compound  symmetry  system  functional  migration barrier [eV]
Ga3Se4  Fd-3m  Se migration by the vacancy mechanism, path: the easiest  ML-r2SCAN on a learned potential's paths  0.96
BaCoO2  P3121  Ba migration by the vacancy mechanism, charge: 2, path: the easiest  ML-HSE06 on a learned potential's paths  1.16
NaFe3Al6Si6O21(InO3)3F  R3m  F migration by the vacancy mechanism, charge: -1, path: the easiest  ML-r2SCAN+U on a learned potential's paths  4.81
Cu2NiS4  Imma  S migration by the interstitial mechanism, path: the easiest  ML-r2SCAN+rVV10 on a learned potential's paths  0.39
Zn3GaAlO6  R3m  Al vacancy hopping, ion charge: 2, path: the easiest  ML-HSE06 on a learned potential's paths  1.88
CuSr4  Ccce  Sr migration by the vacancy mechanism, path: the easiest  ML-r2SCAN on a learned potential's paths  0.37
gadolinium vanadate  C2/c  O vacancy hopping, ion charge: -2, path: the easiest  ML-HSE06 on a learned potential's paths  0.51
AuScS2  P2/c  interstitial S (S_i) diffusion, ion charge: 2, path: the easiest  ML-r2SCAN+rVV10 on a learned potential's paths  0.61
V4Ga5  I4/mmm  interstitial Ga (Ga_i) diffusion, path: the easiest  ML-r2SCAN on a learned potential's paths  0.29
Sr2B6O11  P-1  B migration by the interstitial mechanism, charge: 1, path: the easiest  ML-HSE06 on a learned potential's paths  0.93
Mg2C3  Pnnm  Mg migration by the interstitial mechanism, path: the easiest  ML-HSE06 on a learned potential's paths  0.45
C18H18N8NiO2  P-1  O migration by the vacancy mechanism, charge: -2, path: the easiest  ML-HSE06 on a learned potential's paths  1.38